Machine-learning estimates for known or invented materials

When glassy Sr₁₉.₃Si₁₄.₅Sc₇Ti₃.₁O₃₈.₈N₁₇.₄ is calculated with ML-r2SCAN (remark: a learned potential made the glass), the ΔE_f is -2.62 eV atom⁻¹.
When a RuV₃Ta₂(112̄0) slab in P6₃/mmc is calculated with ML-r2SCAN, the surface energy γ is 3.09 J/m^2.
We ran ML-HSE06 on MgMn(CO3)2 in R-3 and found that its ion-clamped dielectric constant is 2.80.
When Ba7PbGa32O56 in C2 is calculated with ML-HSE06, the ion-clamped dielectric constant is 3.28.
When LiAsCl₄ in Pmm2 is calculated with ML-r²SCAN+U+rVV10, the hole mass is 1.78 mₑ.
When a FeCa₂Si(210) slab in Fm3̄m is calculated with ML-r2SCAN, the surface energy γ is 0.63 J/m^2.
When O on K's site in CsKHfO3 in Cmcm is calculated with ML-HSE06 (remark: further charges may be stable), the (+1/0) donor level above the valence band is 0.94 eV.
When a barium-on-sodium antisite (BaNa) in HgBaNaSb in P4/nmm is calculated with ML-r²SCAN with HSE06 band edges (remark: further charges may be stable), the (0/-1) acceptor level above the valence band is 0.90 eV.
When a SnMn₂SiO₆(151) slab in Amm2 is calculated with ML-r2SCAN, the ionization energy is 5.23 eV.
We ran ML-r2SCAN on AlLuMgSc in P4mm and found that its enthalpy of formation is -0.25 eV atom⁻¹.
When FeTa₂HfC₂ in P6₃/mmc is calculated with ML-r2SCAN, the estimated energy band gap is 0.00 eV.
We ran ML-r²SCAN+rVV10 on amorphous Co59Si41 oxide (remark: a learned potential made the glass) and found that its elastic modulus is 71 GPa.
When amorphous Ge19Si25Te56 is calculated with ML-r²SCAN+rVV10 (remark: a learned potential made the glass), the energy of formation is 0.05 eV atom⁻¹.
When hexagonal YCuO₂(112̄2) on top of fcc Cu(100), fit 4 is calculated with ML-r²SCAN+rVV10 (remark: this method failed a lab check), the interface separation energy is 1.62 J/m^2.
When Mn2FeCoB3 in P213 is calculated with ML-r2SCAN, the estimated energy band gap is 0.00 eV.
We ran ML-G0W0 with spin-orbit coupling on Na2UTiO6 in R3 and found that its estimated energy band gap is 4.33 eV.
When Dy₂SO₅ in P4/m is calculated with ML-r2SCAN, the bulk modulus is 129 GPa.
We ran ML-r²SCAN+rVV10 on bilayer FeSiTe3 (remark: this method failed a lab check) and found that its separation work is 0.293 J/m^2.
When Pd4SnB in Cmc21 is calculated with ML-r2SCAN, the enthalpy of formation is -0.36 eV atom⁻¹.
We ran ML-r2SCAN on Li2RaP2 in I4/mmm and found that its electron effective mass m* is 0.48 mₑ.
When Cr₄GaMnO₈ in F4̄3m is calculated with ML-r2SCAN (remark: without LO-TO splitting), the top zone-centre optical mode is 674 cm⁻¹.
We ran ML-r²SCAN+rVV10 with HSE06 band edges on orthorhombic PbZrO₃(100) with a bcc Mo(110) overlayer (remark: this method failed a lab check) and found that its electron injection barrier is 1.77 eV.
When amorphous Zn61Ta27Si12 oxide is calculated with ML-r²SCAN+rVV10 (remark: a learned potential made the glass), the density (d) is 6.16 g/cm^3.
We ran ML-r²SCAN+U on Si3O7 in I4/mmm and found that its shear modulus G is 52 GPa.